Estimates for ideal, clean interfaces

Formula & Functional & Remark & Ideal work of separation [J m-2] \\
\hline
Fm-3m Pt(110) on I4/mmm Pr2O2Te(103) & ML-estimated r2SCAN+rVV10 & this method failed a lab check: work of separation & 2.14 \\
film of MoSi$_2$(101) [I4/mmm] on PdCoO$_2$(01-12) [R-3m] & ML-estimated r2SCAN+rVV10 & - & 2.6 \\
film of Pt(100) [Fm-3m] on Zr$_2$InN(0001) [P6$_3$/mmc] & ML-estimated r2SCAN+rVV10 & - & 6.62 \\
P63/m Nb3Te4(10-10) on Fm-3m Rh(100) & ML-estimated r2SCAN+rVV10 & - & 2.55 \\